Task: estimate the ML-r2SCAN+rVV10 result for CaPm2TlN [R-3m].
Answer: plasma frequency 1.1 eV

Task: estimate the ML-r2SCAN with HSE06 band edges result for RhGe on c-BN(001) (remark: this method failed a lab check).
Answer: electron barrier 3.5 eV

Q: What does ML-DFT (PBEsol) give for Y₄PdCu₃ [Pmm2]?
A: The estimated band gap is 0.0 eV.

Q: What does ML-r2SCAN+rVV10 give for P-3m1 Ta2C(0001) on P63/mmc AlTi4N3(0001) (remark: this method failed a lab check)?
A: The work of separation is 5.8 J/m².

Q: What does ML-r2SCAN with HSE06's shift give for In–Zn–W–O glass (22.4 at.% In, 10.4 at.% Zn, 5.8 at.% W and 61.4 at.% O) (remark: a learned potential made the glass; this method failed a lab check)?
A: The estimated Tauc gap is 3.0 eV.

Task: estimate the ML-hybrid DFT (HSE06) result for an aluminum antisite on the magnesium site in AgMgAlTe₃ [Cm] (remark: further charges may be stable).
Answer: transition level above valence band (+1/0) 1.6 eV

Task: estimate the ML-hybrid DFT (HSE06) result for Mg₄Zn₄Te₆SeO [C2].
Answer: estimated band gap 2.4 eV

Task: estimate the ML-DFT (r2SCAN) result for a (101̄7) slab of FeBi(BO₃)₂ [R3̄].
Answer: ionization energy 6.1 eV